We used a machine-learned model to estimate what the named method would give for every value below; these are not calculations or measurements. Some random noise has been added.

Method: ML-predicted r2SCAN; property: relaxed interfacial work of separation; structure: the K(110)/TiN(110) (rock salt structure) junction incorporating 1.1e15 atoms/cm² of Cl (remark: not checked against measurements); value: about 0.4 J/m².
The ML-predicted HSE06 data give the binding energy (separated minus paired, all defects neutral) for the Si_N substitutional defect as a nearest neighbour of Ag substituting for Al in AlN as 2.80 eV.
Question: For an interstitial Na atom and the Br-on-N substitution in adjacent positions in the bulk hexagonal BN lattice, what is the pair binding energy (energy of the isolated neutral defects minus that of the neutral pair) in ML-predicted HSE06? Answer: about 1.3 eV.
Evaluating the pair dissociation energy (energy needed to split the neutral pair into isolated neutral defects) for SiGe (F-43m) with Al occupying one Ge site sitting right next to the vanadium interstitial with ML-predicted HSE06 gives 0.9 eV.
For a system consisting of Ag substituting for Ge directly beside substitutional Zr on the Ge site in SiGe, ordered as zinc blende (the real alloy is random) (remark: all defects neutral), the ML-predicted HSE06 pair binding energy is 0.6 eV.
Method: ML-predicted r2SCAN; property: interfacial work of separation; structure: the Al(111)/B-ended aluminium diboride-type AlB2(0001) interface after the addition of Zr at a coverage of 0.62 ML (remark: not checked against measurements); value: about 2.7 J/m².
ML-predicted HSE06 predicts the pair dissociation energy (energy needed to split the neutral pair into isolated neutral defects) for Na on the Ge sublattice directly beside a single Co interstitial in SiGe, ordered as zinc blende (the real alloy is random) to be 2.7 eV.
